crystal	symmetry	functional	result
Sr$_{10}$Y$_4$O$_3$	I4/mmm, no. 139	ML-r²SCAN+rVV10	cohesive energy with spin-orbit coupling 3.68 eV/atom
ScAlWO$_6$	P4$_2$nm, no. 102	ML-r²SCAN shifted to the HSE06 gap	direct absorption at 589 nm 0.0 per μm
Ge$_4$SF$_6$	P2$_1$2$_1$2$_1$, no. 19	ML-r2SCAN	largest longitudinal e 0.25 C/m²
Cmce KO(110) on P-43m Cu3VS4(110)	-	ML-r²SCAN+rVV10	interface dipole -1.76 eV